amorphous tin-silicon-arsenic-tellurium (5 at.% Sn, 7 at.% Si, 53 at.% As and 35 at.% Te) by ML-r2SCAN+rVV10 (remark: a learned potential made the glass) => energy of formation from the elements 0.08 eV/atom
Rh2Ni (I4/mmm) by ML-r2SCAN+rVV10 => ΔH_f 0.03 eV/atom
spinel Sc2ZnS4, Ni atom occupying a Sc lattice site (Ni(Sc)) by ML-r2SCAN with HSE06 band edges (remark: further charges may be stable) => (+/0) thermodynamic transition level above the valence band edge 0.48 eV
La6MoO12 (Pnma) by ML-r²SCAN => direction-averaged phonon thermal conductivity of the isotopically pure crystal at room temperature from the Boltzmann transport equation with r2SCAN 2.13 W/(m K)
GaSe(0001) (P63/mmc) with a WC-type MoP(10-10) overlayer by ML-r2SCAN+rVV10 with HSE06 band edges (remark: this method failed a lab check) => n-type barrier height 1.47 eV
orthorhombic AlCuO4 (Cmcm), calculated at 300 K by ML-r2SCAN+U => isotopically pure κ_ph 34 W/(m K)
Ti2C (Fd-3m) by ML-r²SCAN => plasma energy ħω_p 2.58 eV
amorphous HfBeO3 on 4H-SiC by ML-r2SCAN with hybrid band edges (remark: a learned potential made the glass; this method failed a lab check) => conduction band offset (CBO, HfBeO3 relative to 4H-SiC) 1.22 eV
cubic InTiCo2 (Fm-3m) by ML-r²SCAN (remark: without LO-TO splitting) => maximum zone-center phonon frequency (no LO-TO splitting) 256 1/cm
trigonal NbHf2N3(0001) surface (P-3m1) by ML-r²SCAN => surface energy 2.60 J m-2
V2Te2O9 (P21/c), Nb on V's site by ML-r2SCAN with HSE06 band edges (remark: further charges may be stable) => (+/0) thermodynamic transition level above the valence band edge 0.74 eV
tetragonal Dy2O2Te(103) on a cubic PbTe(100) substrate by ML-r2SCAN+rVV10 with HSE06 band edges (remark: 4f levels left out) => valence band offset (Dy2O2Te relative to PbTe) -0.13 eV
YTaO4 (P2/c), V on Ta's site by ML-DD-RSH-CAM (remark: further charges may be stable) => (0/-) thermodynamic transition level above the valence band edge 3.47 eV
a-Al2O3/MgGa interface by ML-r²SCAN (remark: a learned potential made the glass) => rigid work of separation 1.61 J m-2
cubic GaP(110) grown on cubic MgPd(110) by ML-r2SCAN+rVV10 (remark: this method failed a lab check) => work per unit area to separate the interface into two free surfaces 1.76 J m-2
tetragonal MoNiCuNbMn3N (I41md) by ML-r²SCAN => shear modulus 87 GPa
hexagonal SrAl2O7B2 (P6322) by ML-r²SCAN (remark: without LO-TO splitting) => maximum zone-center phonon frequency (no LO-TO splitting) 1358 1/cm
V2Pt3Re2Fe2 (I4/mmm), (001) surface by ML-r2SCAN+rVV10 => workfunction 5.00 eV
Ho3NbO7 (C2221) by ML-r²SCAN => total (electronic + ionic) dielectric constant 27.6
orthorhombic Pd5La2B4 (Fmmm) by ML-r²SCAN => electron-phonon resistivity at 300 K 63 μΩ cm
triclinic BiPt2Ba3O9 (P-1) by ML-r2SCAN, from the Fermi surface => ⟨ω_p⟩ 0.99 eV
orthorhombic Hf8SiGe7O32 (Pmn21) by ML-r²SCAN => direction-averaged phonon thermal conductivity of the isotopically pure crystal at room temperature from the Boltzmann transport equation with r2SCAN 9.0 W/(m K)
monolayer MoSe2 on AuAl2(111) by ML-r2SCAN+rVV10 with HSE06 band edges (remark: this method failed a lab check) => n-type barrier height 0.64 eV
amorphous Ga37.5W1.6O60.9 by ML-r2SCAN+rVV10 (remark: a learned potential made the glass) => energy of formation from the elements -2.02 eV/atom